Ga(010) bonded to Pt2Si(100) / ML-r2SCAN+rVV10 (remark: this method failed a lab check) / interfacial cleavage energy 2.62 J/m^2
hexagonal Al5C3N(0001)/tetragonal Ba2SnO4(001) stack / ML-r2SCAN+rVV10 with HSE06 band edges / valence-band edge of Al5C3N above that of Ba2SnO4 2.44 eV
Au4MgPd4 (I4/mmm, no. 139), Mg–Pd antisite pair, charge: 0 / ML-r²SCAN / formation energy of a close antisite pair 0.43 eV
tetragonal Si3Ge(112) [diamond structure (110)] covered by hexagonal LaZn5(10-10) / ML-r2SCAN+rVV10 (remark: this method failed a lab check) / work of separation (WoS) 2.44 J/m^2
Ir(111) bonded to KTaO3(110) / ML-r2SCAN+rVV10 with HSE06 band edges / electron injection barrier 0.14 eV
F10Fe2Ni3 (P42/nmc, no. 137) / ML-r²SCAN / effective mass of a hole (m*_h) 47 m_0
Ge2TeS2 (Cc) / ML-r2SCAN+rVV10 / estimated band-gap energy 1.48 eV
KTaO3/PbSnO3 on YScO3(001) / an ML model of a dielectric-dependent hybrid + spin-orbit coupling (remark: this method failed a lab check) / conduction-band edge of PbSnO3 above that of KTaO3 0.01 eV